These calculated values have been blurred a little, so none is exact.

According to approximate r²SCAN, the minimum energy found with respect to the nearest pair for charge -2 and defect–defect distance 3.76 Å for nitrogen on the oxygen site paired with boron replacing silicon in sinoite (disilicon dinitride oxide) equals about -0.49 eV.
The approximate r²SCAN result for the minimum energy found with respect to the nearest pair for charge +2 and defect–defect distance 4.9 Å of phosphorus on the indium site paired with nitrogen replacing phosphorus in zinc blende indium phosphide (#216) is 0.00 eV.
Checked the approximate r²SCAN minimum energy found with respect to the nearest pair for charge -1 and defect–defect distance 4.56 Å for a vacancy of La next to a vacancy of O in rhombohedral LaAlO3 (R-3c) and got -0.05 eV.
For a missing oxygen atom paired with fluorine replacing oxygen in rhombohedral perovskite lanthanum aluminate, the minimum energy found with respect to the nearest pair for charge +3 and defect–defect distance 3.57 Å expected from approximate r²SCAN is -0.2 eV.
With the approximate r²SCAN functional, the minimum energy found with respect to the nearest pair for charge -2 and defect–defect distance 3.84 Å for zirconium replacing hafnium paired with carbon replacing oxygen in monoclinic hafnium oxide works out to about -0.08 eV.
Density functional theory with approximate r²SCAN puts the minimum energy found with respect to the nearest pair for charge 0 and defect–defect distance 5.68 Å for B on Ge's site next to P on Ge's site in diamond-cubic Ge (Fd-3m) at about 0.02 eV.
